Within an ML model of a dielectric-dependent hybrid with spin–orbit coupling, the LaIn0.5Al0.5O3/LaSc0.75Ga0.25O3 interface on a (001) LaScO3 substrate (remark: this method failed a lab check) is found to have a valence band step from the second layer to the first layer of -0.05 eV. Within an ML model of a dielectric-dependent hybrid with spin–orbit coupling, the SrSnO3/La0.5Y0.5Al0.25Sc0.75O3 interface on a (001) KTaO3 substrate (remark: this method failed a lab check) is found to have a valence band step from the second layer to the first layer of -0.78 eV. Within an ML model of a dielectric-dependent hybrid with spin–orbit coupling, the PbSn0.5Hf0.5O3/SrSnO3 interface on a (001) SrHfO3 substrate (remark: this method failed a lab check) is found to have a valence band step from the second layer to the first layer of 1.21 eV. LaAlO3/NaSbO3 on LaGaO3(001) was studied in an ML model of a dielectric-dependent hybrid with spin–orbit coupling (remark: this method failed a lab check), where its valence band step from the second layer to the first layer equals 0.77 eV. the Na0.5K0.5TaO3/KNb0.75Ta0.25O3 interface on a (001) KTaO3 substrate was studied in an ML model of a dielectric-dependent hybrid with spin–orbit coupling (remark: this method failed a lab check), where its valence band step from the second layer to the first layer equals -0.13 eV. Within an ML model of a dielectric-dependent hybrid with spin–orbit coupling, the CaTi0.75Sn0.25O3/Sr0.5Ca0.5Hf0.75Sn0.25O3 interface on a (001) AgNbO3 substrate (remark: this method failed a lab check) is found to have a valence band step from the second layer to the first layer of 0.43 eV. Within an ML model of a dielectric-dependent hybrid with spin–orbit coupling, the KTaO3/LaSc0.25Al0.75O3 interface on a (001) K0.5Na0.5TaO3 substrate (remark: this method failed a lab check) is found to have a valence band step from the second layer to the first layer of -0.18 eV. Within an ML model of a dielectric-dependent hybrid with spin–orbit coupling, the β-Al1.25In0.25Ga0.5O3/β-In0.25Al0.75GaO3 interface on a (010) β-Ga2O3 substrate (remark: this method failed a lab check) is found to have a valence band step from the second layer to the first layer of -0.16 eV. the PbZrO3/LaYO3 interface on a (001) PbSnO3 substrate was studied in an ML model of a dielectric-dependent hybrid with spin–orbit coupling (remark: this method failed a lab check), where its valence band step from the second layer to the first layer equals 0.81 eV. Within an ML model of a dielectric-dependent hybrid with spin–orbit coupling, the Ag0.5K0.5NbO3/Pb0.5Sr0.5SnO3 interface on a (001) BaZr0.75Sn0.25O3 substrate (remark: this method failed a lab check) is found to have a valence band step from the second layer to the first layer of 0.12 eV. the Pb0.5Ba0.5HfO3/PbSnO3 interface on a (001) SrTiO3 substrate was studied in an ML model of a dielectric-dependent hybrid with spin–orbit coupling (remark: this method failed a lab check), where its valence band step from the second layer to the first layer equals 0.14 eV. Within an ML model of a dielectric-dependent hybrid with spin–orbit coupling, the PbTi0.75Sn0.25O3/SrSn0.75Hf0.25O3 interface on a (001) PbSnO3 substrate (remark: this method failed a lab check) is found to have a valence band step from the second layer to the first layer of 1.48 eV. the NaTaO3/Pb0.5Ba0.5HfO3 interface on a (001) SrHfO3 substrate was studied in an ML model of a dielectric-dependent hybrid with spin–orbit coupling (remark: this method failed a lab check), where its valence band step from the second layer to the first layer equals -0.45 eV. Within an ML model of a dielectric-dependent hybrid with spin–orbit coupling, the Ba0.5Pb0.5Hf0.5Sn0.5O3/PbTi0.5Zr0.5O3 interface on a (001) LaSc0.5In0.5O3 substrate (remark: this method failed a lab check) is found to have a valence band step from the second layer to the first layer of -0.66 eV. Within an ML model of a dielectric-dependent hybrid with spin–orbit coupling, the Ca0.5Sr0.5TiO3/SrHfO3 interface on a (001) BiInO3 substrate (remark: this method failed a lab check) is found to have a valence band step from the second layer to the first layer of 0.86 eV. Within an ML model of a dielectric-dependent hybrid with spin–orbit coupling, K0.5Na0.5NbO3/LaScO3 on SrTiO3(001) (remark: this method failed a lab check) is found to have a valence band step from the second layer to the first layer of -0.11 eV. Ba0.5Ca0.5Sn0.5Ti0.5O3/AgTaO3 on KTa0.25Nb0.75O3(001) was studied in an ML model of a dielectric-dependent hybrid with spin–orbit coupling (remark: this method failed a lab check), where its valence band step from the second layer to the first layer equals -0.89 eV. Within an ML model of a dielectric-dependent hybrid with spin–orbit coupling, AgTaO3/LaLuO3 on LaScO3(001) (remark: this method failed a lab check) is found to have a valence band step from the second layer to the first layer of 0.23 eV. the NaTaO3/LaSc0.5Al0.5O3 interface on a (001) K0.5Na0.5Nb0.5Sb0.5O3 substrate was studied in an ML model of a dielectric-dependent hybrid with spin–orbit coupling (remark: this method failed a lab check), where its valence band step from the second layer to the first layer equals -0.13 eV. β-In0.25Ga1.75O3/β-Al0.75In0.5Ga0.75O3 on β-Al0.75Ga1.25O3(−201) was studied in an ML model of a dielectric-dependent hybrid with spin–orbit coupling (remark: this method failed a lab check), where its valence band step from the second layer to the first layer equals -0.16 eV. Within an ML model of a dielectric-dependent hybrid with spin–orbit coupling, the Ca0.5Sr0.5SnO3/YLuO3 interface on a (001) PbSnO3 substrate (remark: this method failed a lab check) is found to have a valence band step from the second layer to the first layer of -1.17 eV. Within an ML model of a dielectric-dependent hybrid with spin–orbit coupling, Sr0.5Pb0.5SnO3/BaZr0.75Hf0.25O3 on Ba0.5Sr0.5HfO3(001) (remark: this method failed a lab check) is found to have a valence band step from the second layer to the first layer of 0.68 eV. the β-Ga1.75In0.25O3/β-Al1.25In0.5Ga0.25O3 interface on a (010) β-AlIn0.25Ga0.75O3 substrate was studied in an ML model of a dielectric-dependent hybrid with spin–orbit coupling (remark: this method failed a lab check), where its valence band step from the second layer to the first layer equals 0.11 eV. Within an ML model of a dielectric-dependent hybrid with spin–orbit coupling, Ba0.5Sr0.5ZrO3/Sr0.5Pb0.5HfO3 on KTaO3(001) (remark: this method failed a lab check) is found to have a valence band step from the second layer to the first layer of -1.16 eV. Within an ML model of a dielectric-dependent hybrid with spin–orbit coupling, La0.5Bi0.5Al0.5Sc0.5O3/PbZr0.5Hf0.5O3 on La0.5Bi0.5Al0.25In0.75O3(001) (remark: this method failed a lab check) is found to have a valence band step from the second layer to the first layer of -0.32 eV. β-YGaO3/β-AlIn0.25Ga0.75O3 on β-Ga2O3(−201) was studied in an ML model of a dielectric-dependent hybrid with spin–orbit coupling (remark: this method failed a lab check), where its valence band step from the second layer to the first layer equals 0.03 eV. the YInO3/PbHfO3 interface on a (001) PbZr0.75Sn0.25O3 substrate was studied in an ML model of a dielectric-dependent hybrid with spin–orbit coupling (remark: this method failed a lab check), where its valence band step from the second layer to the first layer equals -0.64 eV. the NaTaO3/BiSc0.75Al0.25O3 interface on a (001) KNbO3 substrate was studied in an ML model of a dielectric-dependent hybrid with spin–orbit coupling (remark: this method failed a lab check), where its valence band step from the second layer to the first layer equals -0.88 eV. Ba0.5Ca0.5Zr0.75Sn0.25O3/Ba0.5Ca0.5HfO3 on PbZr0.5Hf0.5O3(001) was studied in an ML model of a dielectric-dependent hybrid with spin–orbit coupling (remark: this method failed a lab check), where its valence band step from the second layer to the first layer equals -0.06 eV. Within an ML model of a dielectric-dependent hybrid with spin–orbit coupling, the SrSnO3/KSb0.75Nb0.25O3 interface on a (001) BaSnO3 substrate (remark: this method failed a lab check) is found to have a valence band step from the second layer to the first layer of -0.35 eV. β-Al0.75Ga1.25O3/β-Al1.5Ga0.5O3 on β-Al0.25Ga1.75O3(010) was studied in an ML model of a dielectric-dependent hybrid with spin–orbit coupling (remark: this method failed a lab check), where its valence band step from the second layer to the first layer equals 0.15 eV. Within an ML model of a dielectric-dependent hybrid with spin–orbit coupling, β-Al0.25Ga1.75O3/β-Ga2O3 on β-Al0.25In0.25Ga1.5O3(010) (remark: this method failed a lab check) is found to have a valence band step from the second layer to the first layer of 0.03 eV.